## Ni<sub>2</sub>GeAsO<sub>6</sub> (space group Fddd, orthorhombic)
ML-r2SCAN+U results
magnetic moment: 0.001 μ_B/atom

## Ni<sub>3</sub>CuZn<sub>4</sub> (space group Pmm2, orthorhombic)
ML-r2SCAN results
absorptive part ε<sub>2</sub> of the interband dielectric function averaged from 800 to 2500 nm: 28.5

## Pm<sub>5</sub>S<sub>5</sub>Br<sub>3</sub>Cl<sub>2</sub>O<sub>20</sub> (space group P1, triclinic), for T = 300 K
ML-r2SCAN results
lattice thermal conductivity (k<sub>L</sub>): 0.88 W/(m·K)

## Ru<sub>8</sub>Au<sub>2</sub>Se (space group C2/m, monoclinic)
ML-r2SCAN results
interband imaginary permittivity ε″ at 5 eV: 6.85

## ordered Cs<sub>0.25</sub>K<sub>0.75</sub>F (space group Fdd2, orthorhombic)
ML-r2SCAN shifted to the HSE06 gap results
refractive index n (λ → ∞): 1.433

## CaSn<sub>4</sub>Se<sub>6</sub> (space group P1, triclinic)
ML-r2SCAN results
electronic contribution to the polarizability: 57.9 Å³ per formula unit

## Zr<sub>7</sub>Ti<sub>7</sub>Re<sub>2</sub>SiMo<sub>7</sub> (space group P-1, triclinic)
ML-r2SCAN results
K/G: 3.16

## La<sub>2</sub>KTaO<sub>6</sub> (space group R-3, rhombohedral)
ML-r2SCAN shifted to the HSE06 gap results
long-wavelength refractive-index anisotropy: 0.072

## YPt<sub>2</sub>I<sub>2</sub> (space group C2, monoclinic)
ML-r2SCAN+rVV10 shifted to the HSE06 gap results
direct absorption coefficient at 589 nm: 25.4 per μm

## Hf<sub>2</sub>Au<sub>2</sub>Zn (space group Cmmm, orthorhombic)
ML-r2SCAN results
interband imaginary permittivity ε″ at 1.25 eV: 25.3

## Cs<sub>2</sub>SnBr<sub>3</sub>F<sub>3</sub> (space group P2<sub>1</sub>3, cubic)
ML-rev-vdW-DF2 results
volume: 29.9 Å³ per atom

## Mg<sub>4</sub>N<sub>3</sub>Al (space group Pmm2, orthorhombic)
ML-r2SCAN results
interband imaginary permittivity ε″ at 1.25 eV: 4.23